Estimated by a model fitted to DFT

Compound, Space group, Case, Theory, Remark, Result
monoclinic HfO2, P21/c, Mo on Hf's site next to Si on Hf's site, ML-HSE06, shallow levels aren't counted, (-1/-2) charge transition level above the VBM 4.85 eV
zinc-blende GaSb, F-43m, Cu on Ga's site next to Sc on Ga's site, estimated HSE06, -, binding energy of the complex (positive means attraction) for Cu(Ga)^-2 + Sc(Ga)^0 -> (Cu(Ga)–Sc(Ga))^-2 0.01 eV
wurtzite GaN, P63mc, copper at an interstitial site complexed with nitrogen-site fluorine, ML-estimated HSE06, -, binding energy of the complex (positive means attraction) for F(N)^0 + Cu(i)^+1 -> (F(N)–Cu(i))^+1 1.27 eV
4H-SiC, -, potassium at an interstitial site complexed with a carbon interstitial, ML-estimated HSE06, shallow levels aren't counted, (+1/0) charge transition level above the VBM 1.79 eV